Machine-learning estimates for materials that may not exist (not simulated directly).

Calculations on YGaFe₂O₆ in P3̄ with ML-r2SCAN, quasi-harmonic to first order yield a r²SCAN orientation-averaged coefficient of linear thermal expansion at room temperature of 7 10⁻⁶/K. With ML-r2SCAN, quasi-harmonic to first order, we obtain for LiZn₂AlAu₄ in I4̄ a r²SCAN orientation-averaged coefficient of linear thermal expansion at room temperature of 18 10⁻⁶/K. With ML-r2SCAN, quasi-harmonic to first order, we obtain for Zr₃AgZn₂ in P4/mmm a r²SCAN orientation-averaged coefficient of linear thermal expansion at room temperature of 11 10⁻⁶/K. With ML-r2SCAN, we obtain for TiVGeB in Imma an average linear thermal expansivity at room temperature of 8 10⁻⁶/K.